compound & symmetry & system & functional & remark & result \\
\hline
amorphous aluminum hafnium titanium oxide (Al$_{0.44}$Hf$_{0.44}$Ti$_{0.12}$O$_{1.78}$) & - & - & ML-r2SCAN+rVV10 & a learned potential made the glass & Young modulus 150 GPa \\
amorphous Te-Sb-Ge-Si-Se (23 at.% Sb, 22 at.% Ge, 14 at.% Si and 10 at.% Se, balance Te) & - & - & an ML model of a learned potential & - & density 5.01 g/cm^3 \\
Rh$_2$P(100) on LaAsTe(001) & - & - & ML-r2SCAN+rVV10 with HSE06 band edges & this method failed a lab check & Schottky barrier Φ$_n$ 0.08 eV \\
monoclinic silver iodide (AgI$_3$) & P2/c & - & ML-HSE & - & estimated band gap 1.43 eV \\
monoclinic copper niobium oxide (Cu$_3$Nb$_2$O$_8$) & P2$_1$/c & - & ML-PBEsol+U & - & low-frequency dielectric constant 18.1 \\
monoclinic C$_{12}$H$_{20}$F$_2$GeAg$_2$O$_2$ & C2/c & - & ML-r2SCAN+rVV10 & - & effective mass of holes 4.6 mₑ \\
Cu(111) on ZrO2(001) (baddeleyite structure) & - & - & ML-r2SCAN+rVV10 with HSE06 band edges & - & Schottky barrier Φ$_n$ 1.27 eV \\
tetragonal Mg-Nb-Pd compound Mg$_2$NbPd$_3$ & P4/mmm & - & ML-r²SCAN & - & shear elastic modulus 51 GPa \\
Ru(10$\bar{1}$0)/MoSSe monolayer (S side down) junction & - & - & ML-r2SCAN+rVV10 with HSE06 band edges & this method failed a lab check & Schottky barrier Φ$_n$ 0.71 eV \\
amorphous Se-Si-Ti (28 at.% Si and 8 at.% Ti, balance Se) & - & - & ML-r²SCAN & a learned potential made the glass & static dielectric constant ε$_0$ 6.92 \\
monoclinic Ti$_2$Ta$_3$O$_7$(PO$_4$)$_3$ & P2/c & - & ML-r²SCAN & - & shear elastic modulus 69 GPa \\
monoclinic C$_6$H$_3$N$_3$O$_9$ & P2$_1$ & B at an interstitial site & an ML model of the study of a defect (r2SCAN, against HSE06's band edges) & further charges may be stable & defect formation energy for a midgap Fermi level, minimized over the allowed atomic chemical potentials 4.28 eV \\
Sc2TiO5 & Pnma & neutral O vacancy, O-rich & ML-r²SCAN & - & ΔE$_f$ 5.63 eV \\
triclinic C$_{14}$H$_{28}$N$_4$O$_{18}$S$_2$V$_2$ & P$\bar{1}$ & - & ML-r2SCAN+rVV10 & - & formation energy from the elements -0.77 eV/atom \\
amorphous LaAlON (36.5 at.% La, 5 at.% Al, 50.9 at.% O and 7.6 at.% N) & - & - & ML-r2SCAN+rVV10 & a learned potential made the glass & per-atom formation energy -3.29 eV/atom \\
hexagonal calcium tungsten boride (Ca$_2$WB$_6$) & P6$_3$/mmc & (10$\bar{1}$2) slab & ML-r²SCAN & - & WF 3.23 eV \\
K2NaLaF6 & Fm-3m & - & ML-r²SCAN & - & formation energy from the elements -3.51 eV/atom \\
trigonal SrAlIO$_6$ & P$\bar{3}$1c & - & ML-r²SCAN & - & low-frequency dielectric constant 8.5 \\
tetragonal Ca-Mg-In compound CaMg$_4$In$_8$ & I4/mmm & (101) slab & ML-r²SCAN & - & γ$_{surf}$ 0.53 J m-2 \\
InP/In0.0625Al0.3125Ga0.625P on InP(001) & - & - & ML-HSE06 with spin–orbit coupling & this method failed a lab check & CBO (In$_{0.0625}$Al$_{0.3125}$Ga$_{0.625}$P relative to InP) 0.12 eV \\
orthorhombic potassium lanthanum zirconium oxide (K$_2$La$_2$Zr$_3$O$_{10}$) & Cmmm & (221) slab & ML-r²SCAN & - & ionization potential 5.01 eV \\
hexagonal barium tin arsenide (BaSnAs) & P6$_3$/mmc & (0001) slab & ML-RPBE & - & ΔE_H (RPBE) -0.06 eV \\
PdSb/InAs(110) interface & - & - & ML-r2SCAN with HSE06 band edges & this method failed a lab check & Schottky barrier Φ$_n$ -0.34 eV \\
Na5Nd4Si4O16F & I-4 & Zr on Nd's site & ML-r2SCAN with HSE06 band edges & further charges may be stable; 4f levels left out & (0/1+) charge transition level above the VBM 5.30 eV \\
cubic BaFeGePt$_6$ & P2$_1$3 & (210) slab & ML-r2SCAN+rVV10 & - & WF 4.10 eV \\
amorphous aluminum tin indium oxide (Al$_{0.4}$Sn$_{0.38}$In$_{0.22}$O$_{1.69}$) & - & - & ML-r2SCAN with HSE06's shift & a learned potential made the glass; this method failed a lab check & estimated E$_{Tauc}$ 2.91 eV \\
cubic copper manganese telluride (Cu$_3$MnTe$_4$) & P$\bar{4}$3m & - & ML-r2SCAN+rVV10 & - & estimated band gap 0.00 eV \\
triclinic Na$_2$Al$_2$Te$_3$S & P1 & - & ML-r²SCAN & - & high-frequency dielectric constant 4.87 \\
monoclinic Ba$_2$O(SO$_4$) & C2/m & temperature: 300 & ML-r²SCAN & - & r2SCAN-BTE orientationally averaged lattice thermal conductivity at room temperature in the isotopically pure limit 1.00 W/m-K \\
AgScSeS & Immm & Ti on Ag's site, in the growth that favours it most & ML-r2SCAN with HSE06 band edges & further charges may be stable & defect formation energy with E$_F$ halfway between the VBM and CBM 1.71 eV \\
tetragonal La-Mg-Zr compound La$_2$MgZr & P4/mmm & - & ML-r²SCAN & - & formation energy from the elements 0.03 eV/atom \\
bilayer WCu2Te4 & - & - & ML-r2SCAN+rVV10 & this method failed a lab check & work of separation 0.338 J m-2 \\